Values estimated by a neural network for possibly hypothetical materials (not first-principles results):

crystal & space group & case & functional & remark & result \\
\hline
non-crystalline Hf$_{69}$B$_{17}$P$_{14}$ & - & - & ML-r2SCAN meta-GGA & a learned potential made the glass; the modulus is about 15% above a fully relaxed glass's & Young's modulus 139 GPa \\
Ga2SrSe4 & Cccm, #66 & - & ML-r2SCAN and r2SCAN+rVV10 & - & static permittivity 9.5 \\
Al2SiTe(110) & I-42d, #122 & - & an ML model of the study of adsorption in HSE06 (starting from r2SCAN's structures) & - & adsorption energy of CO by HSE06 -0.50 eV \\
Al0.38Ta0.29Si0.16Nb0.17O2.04 glass & - & - & ML-r2SCAN with HSE06's shift & a learned potential made the glass; this method failed a lab check & predicted Tauc gap 4.58 eV \\
BiInSc4O & Cmcm, #63 & - & ML-r2SCAN meta-GGA & - & predicted band gap 0.00 eV \\
Li2CrF5 & Cmcm & - & ML-r2SCAN+rVV10 & - & mean electron mass 3.7 m_e \\
Au2Bi & Fd-3m & - & ML-r2SCAN meta-GGA & - & energy of formation 0.02 eV/atom \\
zircon (ZrSiO4) & - & N_O defect & ML-PBE0 & further charges may be stable & transition level above valence band (0/-1) 2.88 eV \\
Sc3Dy2Ge5 & P4/mnc, #128 & - & ML-r2SCAN meta-GGA & 4f levels left out & predicted band gap 0.00 eV \\
CaSiO3 & P21/c, #14 & Li_Ca defect & ML-HSE06 hybrid DFT & further charges may be stable & transition level above valence band (0/-1) 1.04 eV \\
PtGd & Pm-3m, #221 & - & ML-r2SCAN meta-GGA & - & predicted band gap 0.00 eV \\
cubic gallium nitride (110) with a PdP2O6(210) overlayer & - & - & ML-r2SCAN+rVV10 & this method failed a lab check & work of separation 1.41 J/m² \\
interface of In0.9375Al0.0625As0.375P0.625 with In0.1875Al0.6875Ga0.125As, (001) orientation, at the in-plane lattice constant of InAs & - & - & ML-HSE06+SOC & this method failed a lab check & hole barrier from the first layer into the second -0.09 eV \\
Zn0.39In0.35Ge0.26O1.44 glass & - & - & ML-r2SCAN meta-GGA & a learned potential made the glass & static dielectric constant 13.0 \\
amorphous SiO2–HfO2 dielectric stack incorporating a layer of Ho–Nb–O with cation fractions of 50% Ho and 50% Nb & - & - & ML-r2SCAN meta-GGA & a learned potential made the glass; this method failed a lab check; the HfO2 is largely crystalline & threshold shift -0.149 V \\
PtNi10Co6TaGd4(001) & C2/m, #12 & - & ML-r2SCAN meta-GGA & - & adsorption energy of O by r2SCAN -1.60 eV \\
Cu2CdSiTeS3 & Pmn21 & - & ML-r2SCAN meta-GGA & - & energy of formation -0.51 eV/atom \\
TiAl on 6H-SiC(0001) & - & - & ML-r2SCAN meta-GGA & - & interface energy 0.76 J/m² \\
Ba2Al8S13 & Pm & (201) surface & an ML model of the study of adsorption in HSE06 (starting from r2SCAN's structures) & - & adsorption energy of CO by HSE06 -0.56 eV \\
sodium telluride (111) with a titanium silicon carbide (10-12) overlayer & - & - & ML-r2SCAN+rVV10 & this method failed a lab check & work of separation 0.75 J/m² \\
Ca3Y2Pb3 & P63/mcm & - & ML-r2SCAN meta-GGA & - & bulk modulus 42.8 GPa \\
MoSrSN2 & P1, #1 & V_N defect & ML-HSE06 hybrid DFT & further charges may be stable & transition level above valence band (+1/0) 1.19 eV \\
CaIn4SnSe12 & Cmcm & Se on Sn's site & ML-HSE06 hybrid DFT & further charges may be stable & transition level above valence band (+1/0) 0.26 eV \\
SrAl4O7 & C2/c & Ba on Sr's site & an ML model of the study of a defect (r2SCAN, against HSE06's band edges) & further charges may be stable & defect's formation energy in mid-gap, under the growth that favours it 0.35 eV \\
ZnMgSe2 & R3m, #160 & N_Se defect & ML-r2SCAN+rVV10 with HSE06 band edges & further charges may be stable & transition level above valence band (0/-1) 0.41 eV \\
barium magnesium tungstate (110)/zinc orthostannate (010) [spinel (110)] junction & - & - & ML-r2SCAN+rVV10 with HSE06 band edges & - & valence offset (film less substrate) -0.47 eV \\
GaLaCa3Sb4 & R3c, #161 & Sb_i migration, path: the easiest & ML-r2SCAN+rVV10 on a learned potential's paths & - & migration barrier 0.53 eV \\
OS & C222, #21 & - & ML-r2SCAN and r2SCAN+rVV10 & - & electronic permittivity 3.27 \\
Zr5Zn2Si2Ni & Pmmn, #59 & - & ML-r2SCAN meta-GGA & - & bulk modulus 127 GPa \\
KFe(CO)3(CN)3 & C2/c & at 300 K & ML-r2SCAN+rVV10 & - & isotopically pure lattice thermal conductivity 1.02 W/(m K) \\
Ca3GeSe4 & P4/mmm, #123 & - & ML-r2SCAN+rVV10 & without LO-TO splitting & top optical phonon 225 cm-1 \\
La3Ag3N8 & Immm & neutral N vacancy, N-rich & ML-r2SCAN meta-GGA & - & defect formation energy 0.08 eV \\